Machine-learning estimates, not calculations

| Crystal | Symmetry | System | Method | Result |
|---|---|---|---|---|
| HfSiO4 | I41/amd | single In atom replacing Hf and substitutional As on the O site side by side | ML-predicted HSE06 | binding energy with the Fermi level at the valence band's top 1.88 eV |
| HfZrO4 | Pc | Al on Zr's site next to interstitial K, an ordered alloy | ML-HSE06 | E_B (neutral) 5.2 eV |
| bixbyite In2O3 | Ia-3 | As_In-Ni_In pair | estimated HSE06 | neutral-state association energy 1.7 eV |
| β-Ga2O3 | - | nearest-neighbour configuration of one Cu atom in place of a host Ga atom and the Sn-on-Ga substitution | ML-predicted HSE06 | Fermi-level-dependent binding energy at mid-gap 0.49 eV |
| SiGe, ordered as zinc blende (the real alloy is random) | - | nearest-neighbor pair of substitutional S on the Si sublattice and substitutional Ga on the Si sublattice | ML-predicted HSE06 | binding energy (positive if they attract) (Fermi level at mid-gap) 0.55 eV |
| monoclinic HfO2 | - | Y at a site normally held by Hf immediately neighbouring substitutional S on the O site | ML-predicted HSE06 | Fermi-level-dependent binding energy at the conduction band's bottom 0.11 eV |
| diamond cubic Si | Fd-3m | Fe_i-Si_i complex | ML-predicted HSE06 | complex binding energy with E_F at mid-gap 1.22 eV |
| 4H-SiC | - | Zn_Si substitutional defect immediately neighbouring interstitial N | ML-HSE06 | stabilization energy of the pair in Zn_Si(-2) + N_i(0) → Zn_Si–N_i(-2) 0.39 eV |
| corundum (Al2O3) | - | nearest-neighbour pair of Ge on the Al sublattice and Ta at a site normally held by Al | ML-predicted HSE06 | association energy for Ge_Al(-1) + Ta_Al(-2) → Ge_Al–Ta_Al(-3) 1.01 eV |
| low quartz (SiO2) | - | N replacing an O atom next to a Sb_Si substitution | ML-HSE06 | binding energy in the neutral charge state 3.67 eV |
| molybdenite (MoS2) | P63/mmc | complex of a Mo vacancy and interstitial Mn | ML-predicted HSE06 | binding energy (positive if they attract) (v_Mo(-1) + Mn_i(+2) → v_Mo–Mn_i(+1)) 2.38 eV |
| zinc-blende GaAs | F-43m | single Si atom replacing As directly beside Re on the Ga sublattice | surrogate HSE06 | binding energy of the pair in charge state -1 0.2 eV |
| crystalline InGaZnO4, with Ga and Zn ordered in rows | - | F-on-O substitution and the Be_Ga substitutional defect side by side | ML-predicted HSE06 | neutral binding energy 3.09 eV |
| zinc-blende ZnSe | F-43m | complex of Hf in place of one Zn atom and Ta substituting for Zn | ML-predicted HSE06 | Fermi-level-dependent binding energy at the valence band's top -0.53 eV |
| diamond-cubic Ge | Fd-3m | Mg_Ge-H_i pair | surrogate HSE06 | binding energy (positive if they attract) (Mg_Ge(-2) + H_i(+1) → Mg_Ge–H_i(-1)) 1.1 eV |
| β-Si3N4 | P63/m | C on N's site next to C on N's site | ML-predicted HSE06 | binding energy (Fermi level at mid-gap) -0.53 eV |
| diamond | - | Ca on C's site next to O on C's site | ML-predicted HSE06 | binding energy for Ca_C(-1) + O_C(0) → Ca_C–O_C(-1) 5.92 eV |
| hexagonal La2O3 | - | complex of P at a site normally held by O and B substituting for La at nearest-neighbour separation | ML-predicted HSE06 | binding energy of the complex formed via B_La(0) + P_O(+3) → B_La–P_O(+3) 2.53 eV |
| wurtzite AlN | - | C_N-Sn_Al complex | surrogate HSE06 | binding energy evaluated at mid-gap 1.4 eV |
| monoclinic ZrO2 | - | nearest-neighbour configuration of the Na_i defect and Cl occupying one O site | ML-estimated HSE06 | pair binding energy for a Fermi level at the host's own trapped hole's level -0.27 eV |
| 2H-WSe2 | - | 1NN complex of Be substituting for W with Al occupying one W site | ML-HSE06 | E_B (neutral) 0.92 eV |
| hexagonal GaN | - | carbon replacing a gallium atom next to a La_Ga substitution | ML-estimated HSE06 | binding energy (positive if they attract) (C_Ga(+1) + La_Ga(0) + e⁻ → C_Ga–La_Ga(0)) 1.04 eV |
| fluorite CeO2 | - | Mo_Ce substitutional defect immediately neighbouring a single Zr atom replacing Ce | ML-predicted HSE06 | neutral binding energy 0.2 eV |
| rutile SnO2 | - | beryllium substituting for tin next to zinc replacing a tin atom | ML-HSE06 | defect-pair binding energy for Be_Sn(-2) + Zn_Sn(-2) → Be_Sn–Zn_Sn(-4) -1.36 eV |
| rutile GeO2 | - | nearest-neighbour configuration of the Zn_Ge substitutional defect and the Y_Ge substitutional defect | ML-predicted HSE06 | binding energy of the neutral pair 1.08 eV |
| anatase TiO2 | I41/amd | C on the O sublattice immediately neighbouring the Mg_Ti substitutional defect | ML-estimated HSE06 | energy lowering upon pairing, C_O(+2) + Mg_Ti(-2) → C_O–Mg_Ti(0) 0.66 eV |
| cubic BN | - | O substituting for N adjacent to substitutional Ga on the B site | ML-estimated HSE06 | association energy for Ga_B(0) + O_N(0) → Ga_B–O_N(0) 1.76 eV |
| ZrSiO4 | I41/amd | substitutional Al on the Zr site adjacent to a single C interstitial | ML-estimated HSE06 | binding energy of the neutral pair 4.34 eV |
| cubic BAs | - | vacancy on the As site paired with a Ni atom at an interstitial site | ML-predicted HSE06 | fixed-charge binding energy for v_As(-1) + Ni_i(0) → v_As–Ni_i(-1) 1.59 eV |
| B1 MgO | - | complex of an extra, interstitial iron atom and interstitial sodium | ML-predicted HSE06 | association energy for Fe_i(0) + Na_i(+1) → Fe_i–Na_i(+1) 0.2 eV |
| bixbyite Y2O3 | - | interstitial O as a nearest neighbour of a single As atom replacing Y | ML-HSE06 | binding energy (positive if they attract) (As_Y(+2) + O_i(+1) → As_Y–O_i(+3)) 0.05 eV |
| sinoite (Si2N2O) | - | interstitial F next to substitutional La on the Si site | ML-predicted HSE06 | binding energy of the -4 complex -0.2 eV |